# Values estimated by a neural network for possibly hypothetical materials (not calculations)

With ML-HSE06 + spin-orbit coupling, we obtain for GaSb/In0.0625Al0.9375As on InAs(110) (remark: this method failed a lab check) an electron barrier from the first layer into the second of -0.19 eV.